Machine-learning estimates, not calculations

Se on As's site next to Y on Ga's site in zinc-blende GaAs (F-43m) was studied in estimated hybrid DFT (HSE06), where its E_bind for neutral defects (> 0 is attractive) equals 0.21 eV.
Ca substituting for Hf adjacent to Ni at an interstitial site (Ca_Hf–Ni_i) in baddeleyite-type hafnium(IV) oxide was studied in ML-hybrid DFT (HSE06), where its E_bind for Fermi level at the conduction band minimum (> 0 is attractive) equals -0.06 eV.
P substituting for O adjacent to an O self-interstitial (P_O–O_i) in monoclinic zirconium(IV) oxide (P21/c) was studied in estimated hybrid DFT (HSE06), where its E_bind for P_O⁻ + O_i²⁻ -> (P_O-O_i)³⁻ (> 0 is attractive) equals 0.04 eV.
Mn substituting for Ga adjacent to P substituting for Ga (MnGa–PGa) in wurtzite gallium mononitride was studied in ML-estimated hybrid DFT (HSE06), where its E_bind for Fermi level at the conduction band minimum (> 0 is attractive) equals 0.79 eV.
Within ML-predicted hybrid DFT (HSE06), B substituting for Si adjacent to Sr substituting for Si (BSi–SrSi) in quartz (silicon(IV) oxide) (P3221) is found to have an E_bind for B_Si⁰ + Sr_Si²⁺ -> (B_Si-Sr_Si)²⁺ (> 0 is attractive) of 1.88 eV.
Na substituting for B adjacent to Sr substituting for B (NaB–SrB) in hexagonal boron nitride was studied in ML-estimated hybrid DFT (HSE06), where its E_bind for Na_B⁻ + Sr_B⁰ -> (Na_B-Sr_B)⁻ (> 0 is attractive) equals 2.66 eV.
Te on Ge's site next to interstitial Fe in diamond-cubic Ge (Fd-3m) was studied in ML-predicted hybrid DFT (HSE06), where its E_bind for neutral defects (> 0 is attractive) equals 0.17 eV.
Co on Si's site next to interstitial H in 3C-SiC (F-43m) was studied in surrogate hybrid DFT (HSE06), where its E_bind for Fermi level at the valence band maximum (> 0 is attractive) equals 0.2 eV.
S substituting for O adjacent to Y substituting for In (SO–YIn) in bixbyite diindium trioxide was studied in ML-hybrid DFT (HSE06), where its E_bind for neutral defects (> 0 is attractive) equals -0.21 eV.
A vacancy adjacent to Mn at an interstitial site (V_Si–Mn_i) in diamond cubic elemental silicon (Fd-3m) was studied in ML-hybrid DFT (HSE06), where its E_bind for V_Si⁻ + Mn_i⁺ -> (V_Si-Mn_i)⁰ (> 0 is attractive) equals 2.86 eV.
Within ML-estimated hybrid DFT (HSE06), Fe on Si's site next to a vacancy of Si in β-Si3N4 (P63/m) is found to have an E_bind for neutral defects (> 0 is attractive) of 0.97 eV.
Within surrogate hybrid DFT (HSE06), Sr substituting for Zn adjacent to W substituting for In (SrZn–WIn) in InGaZnO4 (indium gallium zinc oxide) (P2/m) (ordered arrangement of the alloy atoms) is found to have an E_bind for neutral defects (> 0 is attractive) of 0.09 eV.